Machine-learning estimates, not calculations

ML-predicted r2SCAN gives Co in interstitial configuration carrying total charge +2 in litharge-type SnO a migration barrier of 0.63 eV.
ML-estimated HSE predicts that vacancy-mediated vanadium diffusion on the Si sublattice in 4H-SiC (singly negative) has a migration barrier of 4.69 eV.